Approximate values from a learned model for materials that may not exist (not calculations).

Compound	Symmetry	System	Theory	Ionization energy [eV]
Ag3PS4	C2/c	(102) surface, from the bulk band edges	ML-DFT-r2SCAN	5.62
C6H16Ag2F4N2	P2_1/c, No. 14	(100) surface plane, from the bulk band edges	ML-DFT-HSE06	6.55
BiSrNa	P-62m, No. 189	(10-12) surface plane, from the bulk band edges	ML-DFT-HSE06	3.06
MoSrO4	P-1, No. 2	(010) surface plane, from the bulk band edges	ML-DFT-HSE06	8.19
Rb2LiGdCl6	Fm-3m	(111) surface, from the bulk band edges	ML-DFT-HSE06	7.49
C2F5HgN3O5S	P-1	(1-12) surface, from the bulk band edges	ML-DFT-HSE06	8.48
IrCaO4	C2/c, No. 15	(010) surface plane, from the bulk band edges	ML-DFT-r2SCAN	5.40
CrVYO7	P-1	(010) surface, from the bulk band edges	ML-DFT-HSE06	8.96
WTl2O6	P-1	(001) surface, from the bulk band edges	ML-DFT-HSE06	8.17
CrSrGe2O6	C2/c, No. 15	(110) surface plane, from the bulk band edges	ML-DFT-HSE06	5.18
Li2NH	Pnma, No. 62	(111) surface plane, from the bulk band edges	ML-DFT-r2SCAN	3.29
SnMgCs2	Cmcm, No. 63	(010) surface plane, from the bulk band edges	ML-DFT-r2SCAN	1.74
In2MnAsTe2	I-4m2, No. 119	(001) surface plane, from the bulk band edges	ML-DFT-HSE06	5.46
WTlKS4	P2_1/m, No. 11	(10-1) surface plane, from the bulk band edges	ML-DFT-HSE06	5.83
MgCl2	P4_2/mnm, No. 136	(111) surface plane, from the bulk band edges	ML-DFT-HSE06	8.85
Bi6Zn3Ba2As4O20	Pnma, No. 62	(101) surface plane, from the bulk band edges	ML-DFT-HSE06	5.90
SrSi6B7P7H38	Cc, No. 9	(010) surface plane, from the bulk band edges	ML-DFT-r2SCAN	6.63
LaScCO	P63mc	(10-10) surface, from the bulk band edges	ML-DFT-r2SCAN	2.87
NbLu3O7	P-1, No. 2	(-112) surface plane, from the bulk band edges	ML-DFT-r2SCAN	6.69
Zn3BaO4	I-42m, No. 121	(100) surface plane, from the bulk band edges	ML-DFT-r2SCAN	4.65
Ni3Mg2O5	Immm, No. 71	(112) surface plane, from the bulk band edges	ML-r2SCAN+U+rVV10	5.29
GaCsI4	P2_1/c, No. 14	(001) surface plane, from the bulk band edges	ML-r2SCAN+rVV10	6.33
YGeF7	P2_1/c, No. 14	(10-1) surface plane, from the bulk band edges	ML-DFT-HSE06	11.75
SiS2	P2_1/c, No. 14	(111) surface plane, from the bulk band edges	ML-DFT-HSE06	7.41